Estimated by a model fitted to DFT

rutile SnO2, Mo on Sn's site next to Sb on Sn's site | estimated HSE06 (remark: shallow levels aren't counted) | transition level for +2/+1 relative to the VBM: 2.32 eV
monoclinic ZrO2, one Co atom in an interstitial position next to a single Lu atom replacing Zr | ML-estimated HSE06 (remark: shallow levels aren't counted) | location of ε(+1/0) above the valence band edge: 2.89 eV